Output of a DFT surrogate for materials that may not exist (not calculations).

Within ML-r²SCAN, Bi3Au (space group Pmmn) is found to have a formation energy of 0.1 eV per atom.
Within ML-r2SCAN+rVV10, IrP2O5 (space group C2/c) is found to have a formation energy of -1.6 eV per atom.
HgRhIrO4(OH) (space group Pnma) was studied in ML-GGA-PBEsol, where its formation energy equals -0.8 eV per atom.
Within ML-r2SCAN+rVV10, Y6O (space group P-31m) is found to have a formation energy of -0.9 eV per atom.
Ti4Cr3Ni (space group Pmmm) was studied in ML-r²SCAN, where its formation energy equals 0.0 eV per atom.
Nb2Ga3Al4 (space group C2/m) was studied in ML-r²SCAN, where its formation energy equals -0.3 eV per atom.
Within ML-r2SCAN+U, gadolinium orthosilicate (Gd2SiO5) (space group Cmcm) is found to have a formation energy of -3.6 eV per atom.
TiSi3 (space group P21/m) was studied in ML-r²SCAN, where its formation energy equals -0.3 eV per atom.